Caption: Ge3 P3 Rh1 (P2_1, #4) unit cell. ML-estimated minimum direct gap: 1.24 electronvolts. Caption: Fe2 Nd2 S5 unit cell. ML-estimated minimum direct gap: 0.28 electronvolts. Caption: La0.5Bi1.5S3 unit cell. ML-estimated minimum direct gap: 2.70 electronvolts. Caption: N4 Ta2 Zn1 (Cmcm, #63) unit cell. ML-estimated minimum direct gap: 1.80 electronvolts.